Calculated results with some random noise added

| formula | symmetry | case | method | remark | result |
|---|---|---|---|---|---|
| bixbyite In2O3 | Ia-3 | Hf on In's site next to interstitial O | approximate HSE06 | - | binding energy Eb (positive if bound) for (Hf_In–O_i) (q = +1) from Hf_In (q = +1) + O_i (q = 0) 1.06 eV |
| GaN | - | (Be_Ga–Be_Ga) defect complex | approximate HSE06 | - | binding energy Eb (positive if bound) for neutral defects 0.6 eV |
| alpha-Al2O3 | - | (Zn_Al–Vac_Al) defect complex | approximate HSE06 | Zn_Al–v_Al can rearrange into a lower defect | (2-/3-) charge transition level above the VBM 1.81 eV |
| hexagonal BN | P6_3/mmc | Ni_i diffusion, neutral charge state | approximate r2SCAN | - | 2D migration barrier in the (0 0 1) plane 0.04 eV |
| Si | - | (In_Si–Ni_i) defect complex | approximate HSE06 | - | (+/0) charge transition level above the VBM 0.6 eV |
| polar orthorhombic HfO2 | Pca2_1 | vacancy-mediated Sc diffusion on the Hf sublattice, 5- charge state | approximate r2SCAN | The guest and the vacancy have formal charges of one sign, so they may repel, and be kept together only by the definition; The r2SCAN search in 96 sites also met a path whose top is at only about 2.2 eV | migration energy barrier along the [0 0 1] direction 2.5 eV |
| Ge | - | (Al_Ge–As_Ge) defect complex | approximate HSE06 | - | binding energy Eb (positive if bound) for (Al_Ge–As_Ge) (q = 0) from Al_Ge (q = -1) + As_Ge (q = +1) 0.64 eV |
| monoclinic Ga2O3 | - | (In_Ga–Li_Ga) defect complex | approximate HSE06 | - | binding energy Eb (positive if bound) for (In_Ga–Li_Ga) (q = -2) from In_Ga (q = 0) + Li_Ga (q = -2) 0.13 eV |
| monoclinic O2Zr | P2_1/c | As_i diffusion, 5+ charge state | approximate r2SCAN | - | migration energy barrier along the [1 0 1] direction 3 eV |
| monoclinic HfO4Zr | Pc | (Al_Zr–F_O) defect complex, alloy in an ordered configuration | approximate HSE06 | - | binding energy Eb (positive if bound) for (Al_Zr–F_O) (q = 0) from Al_Zr (q = -1) + F_O (q = +1) 0.43 eV |
| 4H-CSi | P6_3mc | (Si_C–F_i) defect complex | approximate HSE06 | - | (3+/+) charge transition level below the CBM 1.84 eV |
| hexagonal La2O3 | - | (F_O–Vac_O) defect complex | approximate HSE06 | - | binding energy Eb (positive if bound) for (F_O–Vac_O) (q = +2) from F_O (q = +1) + Vac_O (q = +1) -0.4 eV |